Machine-learning estimates, not calculations

Calculations on the nearest-neighbour pair of S substituting for O and one Se atom in place of a host O atom in quartz-type GeO2 with ML-estimated HSE06 (remark: shallow levels aren't counted) yield a +1/0 thermodynamic level (from VBM) of 2.07 eV. With ML-estimated HSE06, we obtain for the Zr_Y substitutional defect directly beside a single P atom replacing O in bixbyite Y2O3 (remark: shallow levels aren't counted) a ε(0/-1) − E_V of 5.32 eV. With ML-predicted HSE06, we obtain for the La_Zr substitutional defect adjacent to one C atom in an interstitial position in monoclinic ZrO2 (remark: shallow levels aren't counted) a +3/0 charge-state transition energy above the VBM of 2.97 eV. Calculations on substitutional Be on the Al sublattice next to Ca substituting for Al in theta-Al2O3 [C2/m] with ML-predicted HSE06 (remark: shallow levels aren't counted) yield a thermodynamic +1/0 level above the valence band of 0.52 eV.